Surrogate-model predictions for known or invented materials (not calculations):

compound  symmetry  functional  remark  result
rhombohedral NiB4O7  R3m, No. 160  ML-r2SCAN+U  without LO-TO splitting  maximum zone-center phonon frequency (no LO-TO splitting) 1236 cm⁻¹
tetragonal RhU2O2  I4/mmm, No. 139  ML-r2SCAN, quasi-harmonic to first order  -  r²SCAN orientation-averaged coefficient of linear thermal expansion at 300 K 9.0 ppm/K
tetragonal AlMn4Ti5(105) surface  P4/mmm, No. 123  ML-DFT-PBEsol  -  γ_surf 2.48 J/m2
trigonal V2TiCl6  P-31m, No. 162  ML-r2SCAN+U+rVV10  -  effective mass of electrons 10.7 m_e